# ML estimates for real and hypothetical materials (not simulated directly)

With ML-RPBE, we obtain for a (001) slab of SnMg4GaRu4 in Amm2 a RPBE Ead(CO) of -1.09 eV. Calculations on a (100) slab of V2LuNdO7 in P2 with ML-r²SCAN yield a N adsorption energy (r2SCAN) of 0.86 eV. With an ML model of the study of adsorption in HSE06+D4 (starting from r2SCAN+rVV10's structures), we obtain for a (100) slab of Cu10Te19 in P4_2/n a S adsorption energy (HSE06+D4) of 0.25 eV. With ML-r²SCAN, we obtain for a (10-10) slab of Sn2Pd7IrSb6 in P-3m1 a ΔE_ads(CO) at the r²SCAN level of -1.40 eV. With ML-r²SCAN, we obtain for a (312) slab of Co2NdAs2 in I4/mmm a ΔE_ads(SH) at the r²SCAN level of -1.13 eV. With an ML model of the study of adsorption in HSE06 (starting from r2SCAN+rVV10's structures), we obtain for the (102) surface of Mg7Si4As2P8 in P-4 a HSE06 adsorption energy of H of -0.22 eV. With an ML model of the study of adsorption in HSE06 (starting from r2SCAN's structures), we obtain for a (130) slab of AlTa3C in Cmcm a HSE06 adsorption energy of CO of -2.42 eV. Calculations on the (111) surface of ScTi2Mn in Cmcm with ML-r²SCAN yield a N adsorption energy (r2SCAN) of -3.31 eV. With ML-r²SCAN, we obtain for a (11-1) slab of Rh9Te16 in P2/m a ΔE_ads(OH) at the r²SCAN level of 0.46 eV. With an ML model of the study of adsorption in HSE06+D4 (starting from r2SCAN's structures), we obtain for a (11-23) slab of SnAgLi2 in P6_3/mmc a H adsorption energy (HSE06+D4) of -0.15 eV. With an ML model of the study of adsorption in HSE06+D4 (starting from r2SCAN+rVV10's structures), we obtain for a (013) slab of AlGeSi in Pnma a CO adsorption energy (HSE06+D4) of -0.81 eV. With an ML model of the study of adsorption in HSE06 (starting from r2SCAN+rVV10's structures), we obtain for a (110) slab of Bi2SnMg in I-42d a HSE06 adsorption energy of O of 0.16 eV. Calculations on a (100) slab of SnGa8O14 in C2/m with ML-RPBE yield an E_ads(H) from RPBE of 0.76 eV. With an ML model of the study of adsorption in HSE06+D4 (starting from r2SCAN's structures), we obtain for a (111) slab of AlY4S3 in Pm-3m a C adsorption energy (HSE06+D4) of 2.38 eV. Calculations on a (100) slab of Cu2Nb2B in C2/m with an ML model of the study of adsorption in HSE06+D4 (starting from r2SCAN's structures) yield an O adsorption energy (HSE06+D4) of -2.01 eV. With an ML model of the study of adsorption in HSE06 (starting from r2SCAN's structures), we obtain for a (10-11) slab of CrMn4S8 in R-3m a HSE06 adsorption energy of OH of 0.06 eV.